Estimated by a model fitted to DFT

| Crystal | Functional | Remark | Work of separation [J/m²] |
|---|---|---|---|
| Rb2SnCl6 (100) (Fm-3m)/RbSmSe2 (0001) (R-3m) stack | ML-predicted r²SCAN+rVV10 | - | 0.45 |
| Pmmn Ag3Sn(100) on R-3 MnTiO3(0001) | ML-predicted r²SCAN+rVV10 | this method failed a lab check: work of separation | 0.92 |